Estimates from a network trained on simulations for real and hypothetical materials:

1. Ba6PtZn5 (Cmmm, orthorhombic): ML-r²SCAN density of states at the Fermi energy 0.8 per eV per atom